Estimates for ideal, clean interfaces

Fd-3m ZrMo2(110) on Pna21 ZnGeN2(010)
functional: ML-estimated r²SCAN+rVV10
remark: this method failed a lab check: work of separation
interface separation energy: 3.41 J m⁻²

hexagonal Hf(10-11) grown on hexagonal Be(10-10)
functional: ML-estimated r²SCAN+rVV10
interface separation energy: 3.78 J m⁻²

P63/mmc LiO(0001) on I-42d CuGaSe2(101)
functional: ML-estimated r²SCAN+rVV10
interface separation energy: 0.6 J m⁻²

cubic YbHg(100) grown on hexagonal VB2(10-12)
functional: ML-estimated r²SCAN+rVV10
interface separation energy: 2.68 J m⁻²

tetragonal CaO2(001) grown on hexagonal CaAgAs(10-10)
functional: ML-estimated r²SCAN+rVV10
interface separation energy: 1.57 J m⁻²

Pm-3m CoAl(111) on I-42d AgAlSe2(101)
functional: ML-estimated r²SCAN+rVV10
remark: this method failed a lab check: work of separation
interface separation energy: 2.08 J m⁻²

monoclinic NbAs2(001) grown on tetragonal TiAl(110)
functional: ML-estimated r²SCAN+rVV10
interface separation energy: 2.9 J m⁻²

Cmcm TiSi2(001) on Fm-3m Ag(110)
functional: ML-estimated r²SCAN+rVV10
interface separation energy: 1.93 J m⁻²

α-W(111) grown on tetragonal FePt(001)
functional: ML-estimated r²SCAN+rVV10
interface separation energy: 5.25 J m⁻²

Ca(111) on an α-silicon nitride-structured Si3N4(10−10) substrate
functional: ML-estimated r²SCAN+rVV10
remark: this method failed its lab check
work of interfacial separation per unit area: 2.81 J m⁻²

orthorhombic FeAl6(001) grown on cubic Cs2PbCl6(111)
functional: ML-estimated r²SCAN+rVV10
remark: this method failed a lab check: work of separation
interface separation energy: 1.88 J m⁻²

bcc Nb(100) grown on cubic PbTe(110)
functional: ML-estimated r²SCAN+rVV10
remark: this method failed a lab check: work of separation
interface separation energy: 2.08 J m⁻²

TiSi2-type RuAl2(001) grown on hexagonal BN(0001)
functional: ML-estimated r²SCAN+rVV10
interface separation energy: 0.41 J m⁻²

TiAl(101) on a MoSi2(110) substrate
functional: ML-estimated r²SCAN+rVV10
remark: this method has passed no lab check, and failed one on pairs that react
work of interfacial separation per unit area: 3.54 J m⁻²

RuAl(110) on Ni2Si(100) (Co2Si structure)
functional: ML-estimated r²SCAN+rVV10
remark: this method has passed no lab check, and failed one on pairs that react
work of interfacial separation per unit area: 3.77 J m⁻²

cubic InAs(110) grown on cubic MgRh2O4(110)
functional: ML-estimated r²SCAN+rVV10
interface separation energy: 2.31 J m⁻²